Surrogate-model predictions for possibly hypothetical materials

[ML-r2SCAN meta-GGA] Au4 Ba3 Y1 in P4/mmm: resistivity times mean free path = 14.3 ×10⁻¹⁶ Ω m²
[ML-HSE06 with spin–orbit coupling] GaSb0.4375As0.5625–Ge0.3125Si0.6875 heterointerface grown on GaAs(110): predicted first layer's gap = 0.70 eV
[ML-r2SCAN meta-GGA] CaLiAl4In2 in Imm2: lowest plasma frequency = 3.65 eV
[ML-r2SCAN meta-GGA] CaYAuIn in P4mm: cohesive energy with spin-orbit coupling = 3.74 eV/atom
[ML-r2SCAN+rVV10] Ru2(CN2)Se2 in C2/m: lead of parallel spins over the best other order = -7 meV per magnetic atom
[ML-r2SCAN meta-GGA] In2 Zn3 in R-3: states at the Fermi level = 0.321 per eV per atom
[ML-r2SCAN+rVV10] S-Sb glass (42 at.% Sb, balance S) (remark: a learned potential made the glass): mean bond length = 2.510 Å
[ML-r2SCAN meta-GGA] Cu5 Fe1 Zn2 in I4/mmm: elastic constant (C33) = 171 GPa
[ML-r2SCAN meta-GGA] La3NbO7 in C2: hydrostatic bulk modulus = 125 GPa
[ML-r2SCAN meta-GGA] Al1 C2 Nb4 Sn1 in P-6m2: bulk over shear modulus = 1.76
[ML-r2SCAN meta-GGA] Al1 Nb1 Ni6 in I41/a: cohesive energy with spin-orbit coupling = 4.99 eV/atom
[ML-r2SCAN meta-GGA] CaTiO3 in Pnma, at 300 K: lattice thermal conductivity in 100 nm grains = 3.73 W/(m K)
[ML-r2SCAN meta-GGA] Mn4 Pd3 V8 in I4/mmm: magnetisation = 0.048 T
[ML-r2SCAN meta-GGA] In1 La2 Ni4 Si3 in P-4m2: elastic constant (C66) = 37.2 GPa
[ML-r2SCAN with spin–orbit coupling] Cs4Tc6S13 in C2/c: valence spin splitting = 0.00 meV
[ML-r2SCAN meta-GGA] CuFeAuP in P4/nmm: resistivity times mean free path along best axis = 15.6 ×10⁻¹⁶ Ω m²